Estimates for ideal, clean interfaces

Crystal, Method, Remark, Work of separation [J/m²]
XeF4(10-2) (P21/c) with a PdS2(001) (Pbca) overlayer, ML-predicted r²SCAN+rVV10, -, 0.22
SrTiO3(110) (Pm-3m) with a NaI(110) (Fm-3m) overlayer, ML-predicted r²SCAN+rVV10, -, 0.46
CuAl2(211) (I4/mcm) with a MoN(11-20) (P63mc) overlayer, ML-predicted r²SCAN+rVV10, -, 2.94
Sn(110) (I41/amd) with a MoO2(100) (P42/mnm) overlayer, ML-predicted r²SCAN+rVV10, -, 0.62
R-3c LaCuO3(11-20) on Fm-3m K2S(110), ML-predicted r²SCAN+rVV10, this method failed a lab check: work of separation, 1.23
RbHoSe2(10-14) (R-3m) with a Na2Se(111) (Fm-3m) overlayer, ML-predicted r²SCAN+rVV10, -, 0.42
Ti2GaN(0001) (P63/mmc) with a LaB6(111) (Pm-3m) overlayer, ML-predicted r²SCAN+rVV10, -, 3.93
F-43m GaP(111)A on P-3m1 BaMg2P2(0001), ML-predicted r²SCAN+rVV10, -, 1.15
BaZnOS(001) (Cmcm) with a Li2PdO2(011) (Immm) overlayer, ML-predicted r²SCAN+rVV10, -, 0.36
Ba2NF(01-12) (R-3m) with a Nb4O5(201) (P42/nmc) overlayer, ML-predicted r²SCAN+rVV10, this method failed a lab check: work of separation, 0.56
Pd(001) on ScB2(10−11), ML-predicted r²SCAN+rVV10, "this method has passed no lab check, and failed one on pairs that react", 3.93
Nb4N5(100) (I4/m) with a NbTe4(100) (P4/mcc) overlayer, ML-predicted r²SCAN+rVV10, -, 1.11
LuPO4(110) (I41/amd) with an IrGe4(10-11) (P3121) overlayer, ML-predicted r²SCAN+rVV10, this method failed a lab check: work of separation, 0.45
R-3m Sb(0001) on P21/m Ir4Si5(10-1), ML-predicted r²SCAN+rVV10, -, 1.04
P(010) (Cmce) with a RbCaF3(100) (Pm-3m) overlayer, ML-predicted r²SCAN+rVV10, -, 0.36
Ru(0001) on Ta-ended Ta2B(001) (CuAl2 structure), ML-predicted r²SCAN+rVV10, "this method has passed no lab check, and failed one on pairs that react", 5.88